Machine-learning estimates, not calculations

When MgCu2(100) [Fd-3m] on NaTlO2(10-14) [R-3m] is calculated with ML-r²SCAN+rVV10 (remark: this method failed a lab check: work of separation), the work of separation is 1.86 J/m².
When InP(100) [F-43m] on BaZnO2(01-12) [P3_121] is calculated with ML-r²SCAN+rVV10, the work of separation is 1.24 J/m².
When NdMg2(110) [Fd-3m] on LaMg2(100) [Fd-3m] is calculated with ML-r²SCAN+rVV10, the work of separation is 1.76 J/m².
When SrO(100) [Fm-3m] on Ca2Sn(001) [Pnma] is calculated with ML-r²SCAN+rVV10, the work of separation is 0.71 J/m².
We ran ML-r²SCAN+rVV10 on TiAl(101) on V-ended SrVO3(001) (cubic perovskite structure) (remark: this method has passed no lab check, and failed one on pairs that react) and found that its work of separation is 2.54 J/m².
We ran ML-r²SCAN+rVV10 on FePd(101) [P4/mmm] on Mo3Si(111) [Pm-3n] and found that its work of separation is 3.95 J/m².
When Pd7Se2(10-1) [P2_1/c] on Au(111) [Fm-3m] is calculated with ML-r²SCAN+rVV10, the work of separation is 2.18 J/m².
We ran ML-r²SCAN+rVV10 on P4/mbm V3B2(100) on Pm-3m TiRe(100) and found that its work of separation is 7.14 J/m².
When PbTiO3(100) [Pm-3m] on Rb2O(110) [Fm-3m] is calculated with ML-r²SCAN+rVV10, the work of separation is 1.68 J/m².
We ran ML-r²SCAN+rVV10 on P6/mmm MgB2(0001) on Fm-3m LiCl(100) (remark: this method failed a lab check: work of separation) and found that its work of separation is 0.29 J/m².
When ZrO2(210) [Pca2_1] on K2S(110) [Fm-3m] is calculated with ML-r²SCAN+rVV10, the work of separation is 1.12 J/m².
We ran ML-r²SCAN+rVV10 on C2/m MgV2O6(001) on P42/mnm FeF2(001) and found that its work of separation is 0.81 J/m².
We ran ML-r²SCAN+rVV10 on LaPd3(100) [Pm-3m] on SnO2(110) [P4_2/mnm] (remark: this method failed a lab check: work of separation) and found that its work of separation is 2.27 J/m².
We ran ML-r²SCAN+rVV10 on HfN(100) [Fm-3m] on MoP2(010) [Cmc2_1] and found that its work of separation is 2.02 J/m².
We ran ML-r²SCAN+rVV10 on Fm-3m Ni(111) on I41md NbP(103) and found that its work of separation is 3.69 J/m².
When K3AuO(100) [Pm-3m] on Bi12GeO20(100) [I23] is calculated with ML-r²SCAN+rVV10, the work of separation is 0.95 J/m².
When SrNbO3(010) [Pnma] on KI(100) [Fm-3m] is calculated with ML-r²SCAN+rVV10 (remark: this method failed a lab check: work of separation), the work of separation is 0.46 J/m².
We ran ML-r²SCAN+rVV10 on ZrTe2(0001) [P-3m1] on IrSi(011) [Pnma] and found that its work of separation is 0.68 J/m².
When FeSn(10-10) [P6/mmm] on Cd(0001) [P6_3/mmc] is calculated with ML-r²SCAN+rVV10, the work of separation is 1.34 J/m².
We ran ML-r²SCAN+rVV10 on R-3m Bi(01-12) on Im-3m Ta(100) and found that its work of separation is 2.98 J/m².
When TiSe(10-10) [P6_3/mmc] on Bi2Ru2O7(100) [Fd-3m] is calculated with ML-r²SCAN+rVV10, the work of separation is 0.79 J/m².
We ran ML-r²SCAN+rVV10 on NbRu(111) [P4/mmm] on VTc(111) [Pm-3m] and found that its work of separation is 5.13 J/m².
When MgF2(100) [P4_2/mnm] on LaOF(001) [P4/nmm] is calculated with ML-r²SCAN+rVV10, the work of separation is 1.34 J/m².
When Al4C3(0001) [R-3m] on InSe(0001) [R3m] is calculated with ML-r²SCAN+rVV10, the work of separation is 0.29 J/m².
When Nb3Au(111) [Pm-3n] on Y2C(0001) [R-3m] is calculated with ML-r²SCAN+rVV10, the work of separation is 2.68 J/m².
When a CuAu(101)/VSi2(0001) (C40 structure) stack is calculated with ML-r²SCAN+rVV10 (remark: this method has passed no lab check, and failed one on pairs that react), the work of separation is 2.91 J/m².
When Mg(10-11) [P6_3/mmc] on TiSi2(010) [Cmcm] is calculated with ML-r²SCAN+rVV10, the work of separation is 1.97 J/m².
When TmAu(110) [Pm-3m] on PdGa(110) [P2_13] is calculated with ML-r²SCAN+rVV10, the work of separation is 2.86 J/m².
We ran ML-r²SCAN+rVV10 on Fm-3m Ag(111) on Im-3m Na(100) and found that its work of separation is 1.03 J/m².
When P42/n Zr3Ge(100) on I4/m Zr5Te4(100) is calculated with ML-r²SCAN+rVV10, the work of separation is 1.62 J/m².
When Pt3Si(10-1) [C2/m] on LaCrO3(100) [Pnma] is calculated with ML-r²SCAN+rVV10 (remark: this method failed a lab check: work of separation), the work of separation is 1.99 J/m².
We ran ML-r²SCAN+rVV10 on K2MgH4(001) [I4/mmm] on SiS2(010) [Ibam] and found that its work of separation is 0.18 J/m².